ML-r2SCAN, quasi-harmonic to first order gives Ba₆AgN₃ (P2₁/m, #11) a r²SCAN orientation-averaged coefficient of linear thermal expansion at 300 K of 17.7 10⁻⁶/K.
ML-r²SCAN gives Hf3Pt (P42/n) an estimated E_gap of 0.00 eV.
ML-r2SCAN+rVV10 gives Cs4RuO5 (C2) a formation energy of -1.46 eV per atom.
ML-r²SCAN gives YPd₅Al (P4/mmm, #123) a G-modulus of 52 GPa.
ML-r2SCAN+rVV10 predicts that the (001) KSr₃Sn₂Ta₂O₁₂ surface (P4̄m2, #115) has a surface energy per unit area of 1.11 J/m^2.
ML-r²SCAN gives Mg₉Zr₂₀AlSi₃ (P1̄, #2) a compression modulus of 83 GPa.
ML-r2SCAN with HSE06 band edges predicts that AlGaN₂(0001̄) contacted by ReO₃ (remark: this method failed a lab check) has a Schottky barrier Φn of 3.28 eV.
ML-r2SCAN+rVV10 with HSE06 band edges gives Ru(101̄1) on CaAl₄O₇(100) (remark: this method failed a lab check) a Schottky barrier Φn of 2.14 eV.
ML-r2SCAN+rVV10 predicts that a film of Cu₂CdSnS₄(001) on AgInS₂(110) (remark: this method failed a lab check) has an interfacial work of separation of 0.53 J/m^2.
ML-r²SCAN gives GdPt₂Sn (P6₃/mmc, #194) an ωp of 4.80 eV.
ML-r²SCAN gives the (111) surface of VSnB4 (Pmmn) a surface energy per unit area of 1.44 J/m^2.
ML-r2SCAN+rVV10 predicts that a-Ti₀.₃₈S₀.₄₇H₀.₁₅ (mass density 2.672 g cm⁻³) (remark: a learned potential made the glass) has a formation energy relative to the pure elements of -0.97 eV per atom.
ML-r2SCAN+rVV10 predicts that amorphous aluminum silicon magnesium strontium oxynitride (Si/(Al+Si+Mg+Sr) = 0.29, Mg/(Al+Si+Mg+Sr) = 0.2, Sr/(Al+Si+Mg+Sr) = 0.16, N/(N+O) = 0.44) (remark: a learned potential made the glass) has a formation energy relative to the pure elements of -2.26 eV per atom.
ML-r²SCAN gives Y₃Nb deposited on a-Al₂O₃ (remark: a learned potential made the glass; this method failed a lab check) an effective gate work function φm,eff of 3.40 eV.
ML-HSE06 predicts that Y₂WO₅ (C2, #5) has an estimated E_gap of 1.39 eV.
ML-r2SCAN+rVV10 gives V₄Ga₂Ge₂Se₉SO₇ (P3̄c1, #165) an estimated E_gap of 0.29 eV.
ML-r2SCAN with HSE06's shift predicts that a-Ga₀.₅₇Ge₀.₁₅Sb₀.₂₈ (remark: a learned potential made the glass; this method failed a lab check) has an estimated Tauc band gap of 0.49 eV.
ML-r2SCAN+rVV10 gives a pair of Y_S and S_Y antisite defects in Y₃CuS₂ (Immm, #71) (charge: 0) an energy cost of swapping two nearby atoms of 6.38 eV.
ML-r2SCAN+rVV10 with HSE06 band edges gives YMg(100) on Ba₃MgNb₂O₉(112̄0) (remark: this method failed a lab check) a Schottky barrier Φn of 0.17 eV.
ML-HSE06 + SOC gives the junction between AlAs₀.₃₇₅P₀.₆₂₅ and Al₀.₉₃₇₅Ga₀.₀₆₂₅P, pseudomorphic on InP(001) (remark: this method failed a lab check) a ΔEc (second layer relative to the first layer) of -0.08 eV.
ML-r2SCAN+rVV10 gives C₁₃H₉BrN₂ (P1̄, #2) a G-modulus of 5.0 GPa.
ML-r²SCAN predicts that Cs₂KAcH₆ (Fm3̄m, #225) has an ε∞ (r2SCAN) of 3.04.
ML-r²SCAN gives VLu deposited on a-SiO₂ (remark: a learned potential made the glass; this method failed a lab check) an effective gate work function φm,eff of 3.24 eV.
ML-r²SCAN gives Sb₅O₆(PO₄) (P2₁2₁2₁, #19) an electron effective mass of 1.89 m_e.
ML-r²SCAN gives Hf₂OSi (P4/mmm, #123) a bulk resistivity at room temperature of 26.0 μΩ-cm.
ML-r2SCAN+rVV10 predicts that a-Si₀.₇Sn₀.₁₅W₀.₀₈Mg₀.₀₇O₂.₀₁ (remark: a learned potential made the glass) has an elastic modulus of 65 GPa.
ML-HSE06 gives the (110) Y₂BiInS₆ surface (Ibca, #73) (from the bulk band edges) an IP of 6.34 eV.
ML-r2SCAN+rVV10 predicts that P6222 NbSi2(10-11) on I41/amd YPO4(100) (remark: this method failed a lab check) has an interfacial work of separation of 0.79 J/m^2.
ML-r²SCAN predicts that CaTi2In8Sb2Te11 (P2) has a formation energy of -0.53 eV per atom.
ML-r2SCAN+U gives the (100) AgFeF₅ surface (C2/c, #15) an IP of 8.49 eV.
ML-r²SCAN predicts that Sc₅Si₂S₃ (Cmmm, #65) has an ωp of 3.51 eV.
ML-r²SCAN predicts that a pair of Ge_Zn and Zn_Ge antisite defects in GeZn₂AlSe₄ (I4̄2m, #121) (charge: 0) has an energy cost of swapping two nearby atoms of 0.28 eV.